Estimated by a model fitted to DFT

## α-quartz SiO2 in P3221, N on O's site next to interstitial O
estimated hybrid DFT (HSE06) results
binding energy (positive if they attract) (N_O(0) + O_i(0) → N_O–O_i(0)): 2.02 eV

## bixbyite In2O3, diffusion of In-site Lu via In vacancies, 3- charge state
surrogate hybrid DFT (HSE06) results
migration barrier: 2.52 eV

## CdTe, I at the Te position neighboring Zr at the Cd position
surrogate hybrid DFT (HSE06) results
remark: shallow levels aren't counted
transition level above valence band (+3/+1): 0.92 eV

## CuAu-I ordered InGaAs2 in P-4m2, Sr on Ga's site next to Zn on Ga's site, an ordered alloy
surrogate hybrid DFT (HSE06) results
remark: shallow levels aren't counted
transition level above valence band (0/-1): 0.13 eV

## ZnO, F at the O position neighboring Ta at the Zn position
ML-hybrid DFT (HSE06) results
binding energy (positive if they attract) (F_O(+1) + Ta_Zn(+2) → F_O–Ta_Zn(+3)): -1.18 eV

## ZnSe, Sn at the Zn position neighboring Fe in an interstitial position
ML-predicted hybrid DFT (HSE06) results
binding energy (positive if they attract) (Sn_Zn(0) + Fe_i(0) → Sn_Zn–Fe_i(0)): 0.38 eV

## CaF2 in Fm-3m, No. 225, B at the Ca position neighboring Te at the F position
ML-hybrid DFT (HSE06) results
binding energy (positive if they attract) (between neutral defects): 6.07 eV

## HfO2 in Pca2_1, No. 29, Al at the Hf position neighboring Be at the Hf position
ML-hybrid DFT (HSE06) results
remark: shallow levels aren't counted
transition level above valence band (0/-1): 1.29 eV

## InP, S at the P position neighboring Sc at the In position
ML-predicted hybrid DFT (HSE06) results
binding energy (positive if they attract) (S_P(+1) + Sc_In(0) → S_P–Sc_In(+1)): 0.1 eV

## anatase TiO2 in I41/amd, Ge on Ti's site next to interstitial Fe
estimated hybrid DFT (HSE06) results
remark: shallow levels aren't counted
transition level above valence band (+2/+1): 2.37 eV

## La2O3 in P-3m1, Ag migration by the interstitial mechanism, hexagonal, charge 0
ML-estimated hybrid DFT (HSE06) results
migration barrier: 0.7 eV

## Si, substitutional Al atom neighboring a substitutional Bi atom
estimated hybrid DFT (HSE06) results
binding energy (positive if they attract) (Al_Si(-1) + Bi_Si(+1) → Al_Si–Bi_Si(0)): 0.67 eV